We used a machine-learned model to estimate what the named method would give for every value below; these are not calculations or measurements. Some random noise has been added.

For one In atom in place of a host Ge atom at the Ge(001) face beneath a layer of Ti (hcp) (remark: an idealized interface), the ML-estimated r2SCAN segregation energy (minimum dopant energy over interface sites minus its energy within the semiconductor) is about -1.1 eV.
Estimated minimum segregation energy (interface minus semiconductor interior, at the most favourable site) for interstitial N at the plane of contact between Sr and Si(001) (remark: an idealized interface) (ML-estimated r2SCAN): -2.3 eV.
The interfacial segregation energy obtained with ML-estimated r2SCAN for B occupying one Si site at an interface site in the CaGe/Si(001) stack (remark: an idealized interface) is -0.7 eV.
In this work, the segregation energy per atom (most stable interface position minus a position inside the semiconductor) for an extra Na atom between lattice sites at the plane of contact between alpha-FeSi2 and SiGe(001) (remark: an idealized interface) at the ML-estimated r2SCAN level is -2.02 eV.
For reference, the ML-estimated r2SCAN bulk-to-interface segregation energy for S substituting for Ge at the plane of contact between Sb and Ge(110) (remark: an idealized interface) is -2.2 eV.
System: the C_i defect at the Si(110) face beneath a layer of ErSi (CrB type) (remark: an idealized interface); functional: ML-estimated r2SCAN; energy of segregation (dopant at the optimal interface site minus dopant in the semiconductor): -2.3 eV.
Question: For the Sn-on-Si substitution at the interface between amorphous Al0.6Si0.4O1.7 and Si(001) (remark: an idealized interface; a learned potential made the glass), what is the segregation energy per dopant atom in ML-estimated r2SCAN? Answer: -0.1 eV.
Going by ML-estimated r2SCAN, the interface segregation energy for the Ni interstitial at the buried interface of amorphous HfO1.22N0.52-covered SiGe(001) (remark: an idealized interface; a learned potential made the glass) should be about -0.26 eV.
Q: What is the ML-estimated r2SCAN solute segregation energy (energy with the dopant at its preferred interface site less that with it in the semiconductor) for an interstitial Na atom in the interfacial region of LaIr2 (relaxed from COD 2310884)/Ge(001) (remark: an idealized interface)? A: about -1.62 eV.
Estimated best-site segregation energy for an extra Al atom between lattice sites at the interface between Ti5Ge3 (Mn5Si3 type) and Ge(001) (remark: an idealized interface) (ML-estimated r2SCAN): -3.0 eV.
The interface segregation energy (referenced to the dopant inside the semiconductor, negative if the best interface site attracts it) that ML-estimated r2SCAN assigns to NbIr on SiGe(001) with Te at a site normally held by Si at the interface (remark: an idealized interface) is -1.7 eV.
